Surrogate-model predictions

Q: What does ML-r²SCAN+rVV10 give for cubic Ge (100) on a monoclinic Pb2O3 (10-1) substrate?
A: The W_sep is 1.9 J/m2.

Task: estimate the ML-r²SCAN+rVV10 result for cubic Ca (100) on a hexagonal Lu (10-10) substrate.
Answer: W_sep 1.47 J/m2

Task: estimate the ML-r²SCAN+rVV10 result for cubic PdAs2 (100) on a hexagonal V2AlC (0001) substrate.
Answer: W_sep 3.58 J/m2

Q: What does ML-r²SCAN+rVV10 give for NbSi2 (0001) with an Au (001) overlayer (remark: this method has passed no lab check, and failed one on pairs that react)?
A: The W_sep is 2.85 J/m2.

Q: What does ML-r²SCAN+rVV10 give for tetragonal Sn (110) on an orthorhombic CaAg (001) substrate?
A: The W_sep is 1.71 J/m2.

Task: estimate the ML-r²SCAN+rVV10 result for orthorhombic Nb3B4 (001) on a rhombohedral In6WO12 (12-3-1) substrate (remark: this method failed a lab check: work of separation).
Answer: W_sep 3.35 J/m2

Q: What does ML-r²SCAN+rVV10 give for tetragonal Sr2Nb5O9 (001) on a cubic PbSe (110) substrate (remark: this method failed a lab check: work of separation)?
A: The W_sep is 0.88 J/m2.

Q: What does ML-r²SCAN+rVV10 give for P4/mmm CuAu(110) on P-4m2 AlInP2(112) [zincblende (110)] (remark: this method failed a lab check: work of separation)?
A: The W_sep is 1.63 J/m2.

Task: estimate the ML-r²SCAN+rVV10 result for orthorhombic Ag2O3 (010) on a monoclinic LiTa3O8 (110) substrate.
Answer: W_sep 0.78 J/m2

Q: What does ML-r²SCAN+rVV10 give for hexagonal Ti2AlN (0001) on a tetragonal CuAl2 (110) substrate?
A: The W_sep is 4.01 J/m2.

Q: What does ML-r²SCAN+rVV10 give for tetragonal AgYTe2 (001) on a monoclinic BiVO4 (010) substrate?
A: The W_sep is 0.95 J/m2.

Task: estimate the ML-r²SCAN+rVV10 result for cubic LaSe (100) on a trigonal BaMg2As2 (10-11) substrate (remark: this method failed a lab check: work of separation).
Answer: W_sep 0.98 J/m2

Q: What does ML-r²SCAN+rVV10 give for CuZn(110) on In2O3(110) (bixbyite structure) (remark: this method failed a lab check: a work of adhesion's change between two substrates)?
A: The W_sep is 1.57 J/m2.

Task: estimate the ML-r²SCAN+rVV10 result for hexagonal Tc (10-11) on a tetragonal Mo2N (001) substrate.
Answer: W_sep 4.37 J/m2

Q: What does ML-r²SCAN+rVV10 give for P63mc InN(11-20) on P63/mmc MoS2(0001)?
A: The W_sep is 0.45 J/m2.

Task: estimate the ML-r²SCAN+rVV10 result for cubic ScSb (100) on a cubic LiF (100) substrate (remark: this method failed a lab check: work of separation).
Answer: W_sep 0.35 J/m2